Estimated by a model fitted to DFT

Within ML-HSE06, interstitial F next to interstitial O in monoclinic ZrO2 is found to have a binding energy (positive if they attract) (F_i(0) + O_i(+1) → F_i–O_i(+1)) of 1.04 eV.
Within ML-estimated r2SCAN, calcium migration by the interstitial mechanism in BAs (F-43m) (zinc-blende, charge +2) is found to have a diffusion barrier of 1.94 eV.
Within estimated r2SCAN, Be_int, q = 0 in Si3N4 (β-phase) is found to have a kinetic barrier to long-range diffusion of 0.63 eV.
Lu on the Hf sublattice as a nearest neighbour of N substituting for O in HfO2 (Pca21) was studied in ML-estimated HSE06, where its defect-pair binding energy for Lu_Hf(-1) + N_O(+3) → Lu_Hf–N_O(+2) equals 0.68 eV.
Se on Ge's site next to interstitial Be in diamond-cubic Ge (Fd-3m) was studied in surrogate HSE06, where its neutral-state association energy equals 0.75 eV.
Within ML-predicted HSE06, the Nb_Al-V_Al complex in alpha-Al2O3 is found to have a stabilization energy of the pair in Nb_Al(+2) + v_Al(-1) → Nb_Al–v_Al(+1) of 1.85 eV.
The Fe_Si-Mg_Si pair in α-quartz SiO2 was studied in surrogate HSE06, where its binding energy (positive if they attract) (between neutral defects) equals 1.96 eV.
Within ML-estimated HSE06, Sb on the Ge site next to Sr substituting for Ge in rutile GeO2 (remark: shallow levels aren't counted) is found to have a 0/-1 thermodynamic level (from VBM) of 1.1 eV.
A complex of one Hf atom in place of a host Al atom and an extra Ni atom between lattice sites at nearest-neighbour separation in wurtzite AlN was studied in ML-predicted HSE06, where its energy lowering upon pairing, Hf_Al(+1) + Ni_i(+1) → Hf_Al–Ni_i(+2) equals -0.45 eV.
N migration by the vacancy mechanism in SiC (F-43m) (3C, on C's site, paired with a vacancy of C, charge 0) was studied in estimated r2SCAN, where its energy barrier for diffusion (excluding formation) equals 3.79 eV.
Within ML-estimated HSE06, the C_O-Mo_Ga complex in β-Ga2O3 is found to have a complex binding energy, C_O(+4) + Mo_Ga(+1) → C_O–Mo_Ga(+5) of -1.45 eV.
Within surrogate r2SCAN, iodine hopping via vacancies in MgO (Fm-3m) (rock-salt, on O's site, paired with a vacancy of O, charge +3) is found to have a migration barrier of 2.95 eV.
P on O moving with a neighbouring V_O carrying total charge +1 in TiO2 (I41/amd) (anatase) was studied in estimated HSE06, where its activation energy for migration equals 2.13 eV.
Interstitial W diffusion in SnO (P4/nmm) (tetragonal, charge +6) was studied in ML-HSE06, where its energy barrier for diffusion (excluding formation) equals 1.66 eV.
Within surrogate r2SCAN, interstitial W carrying total charge +2 in In2O3 (bixbyite) is found to have a diffusion barrier of 2.13 eV.
Within ML-estimated HSE06, the nearest-neighbour pair of the K interstitial and the N interstitial in diamond cubic Si (Fd-3m) is found to have a binding energy for K_i(+1) + N_i(-1) → K_i–N_i(0) of 1.21 eV.